Estimates, from a fitted model

# ML-estimated work function [eV]; ML-estimated shear modulus [GPa]
CuGe2Ir [#166]: 4.82 62
CsRbCl2: 3.36 8.5
AlSe2: 5.28 13.4
Mo2V3: 4.72 63
La0.4Ba0.6B6: 2.58 147
Cd0.99N0.01: 4.08 22.0
Mn0.5Zn4.5Si3: 4.33 44.6
V2As3: 4.84 83
Ta0.5Nb0.5C0.97: 3.97 209
BaAu6: 4.33 21.6
Ba0.73Sr0.27TiO3: 4.38 79
GaSeTe: 4.96 18.0
CH5N2GeCl3: 5.18 6.1
Ce0.99Eu0.01B6.2: 2.64 117
TeAs2: 4.72 25.1
CrP3Tb: 4.23 68
AsGd3: 2.98 30.2
ZrC0.6825Ge0.2275 [#225]: 3.59 121
PN: 4.85 59
CeB4.34H1.86: 2.91 85
EuTe6: 4.62 13.3
CaTe2: 4.09 22.0
Ta0.9Sb0.1O0.99: 4.11 102
GdB2 [P6/mmm]: 3.04 127